Approximate values from a learned model for known or invented materials (not simulated directly):

tetragonal Hf3ZrIr12 [#123]
functional: ML-r2SCAN meta-GGA
Drude plasma frequency: 5.62 eV